Estimates, from a fitted model

ML-estimated fundamental gap [electron-volts]:
In0.24Hg2.76AsS4Cl = 2.4
BaSm0.4Nd0.6CuS3 = 2.1
Sn3MgLi2Se8 = 1.4
Ga0.9Hg0.1Sb0.77Te0.23 = 0.73
PSi6 = 1.1
Rb4Sn0.95Si0.05S4 = 2.9
La1.6Ti0.4O2.28N0.66 = 2.2
AsSbPt = 0.27
K6Ta2.07Nb1.93S25 = 2.0
SrLi4(GaO3)2 = 5.3
Zn0.4Mg0.6Se2O5 = 4.4
Ba4Te7 = 1.3
V2CeLaO8 = 2.1
Li3BAs2 = 1.9
Zr0.95Ti0.05S2 = 1.6
In0.04Hg0.96O = 2.3
InZnAg2Te4 = 1.1
LuKSe2 = 3.3
In0.25Ga0.75Ag1.75Sb5.75Se11 = 1.0
Cd2C2S3Br4 = 3.3
Si1.98Ge0.02Te3 = 1.8
Zn0.97O0.03N2H6Cl2 = 5.6
ScSbTeO6 = 3.9
InP0.95Sb0.05 = 1.2